Estimated by a model fitted to DFT

According to ML-HSE06, an Ag_Ga substitution next to B at a Ga site in zinc-blende GaAs (remark: shallow levels aren't counted) has a E(0/-1) − E_VBM of 0.21 eV.